Compound & Functional & Remark & Result \\
\hline
P4₂/mnm MnF₂(100)/F4̄3m BP(110) interface & ML-r²SCAN+rVV10 with HSE06 band edges & - & Ec(MnF₂) - Ec(BP) 0.9 eV \\
P6₃mc MgTe(112̄0)/R3̄c Al₂O₃(011̄2) interface & ML-r²SCAN+rVV10 with HSE06 band edges & - & Ec(MgTe) - Ec(Al₂O₃) -1.8 eV \\
R3̄m RbSmO₂(101̄4)/Cmc2₁ Mg₂PN₃(100) interface & ML-r²SCAN+rVV10 with HSE06 band edges & 4f levels left out & Ec(RbSmO₂) - Ec(Mg₂PN₃) -1.8 eV \\
P6₃mc ZnO(101̄0)/P4/nmm WO₃(001) interface & ML-r²SCAN+rVV10 with HSE06 band edges & - & Ec(ZnO) - Ec(WO₃) 2.0 eV \\